Estimates, from a fitted model

For each compound: ML-estimated band gap [eV]; ML-estimated volume per atom [Å³]
Cs$_4$CdAs$_2$ (cesium cadmium arsenide) is 1.21 45.9
SiC$_{0.75}$Ge$_{0.25}$ (P6$_3$mc) is 2.47 12.17
PtGe$_3$As$_3$ is 0.65 19.94
Cs$_4$MgSn$_2$Se$_6$ (C2) is 1.98 37.0
Ca3Ga2P4 is 1.64 22.4
Pr$_{0.1}$Gd$_{1.9}$CCl$_2$ is 0.43 23.0
Te$_6$P$_2$O$_{11}$ is 3.01 16.69
AsBiSe$_2$O$_8$ is 3.72 14.18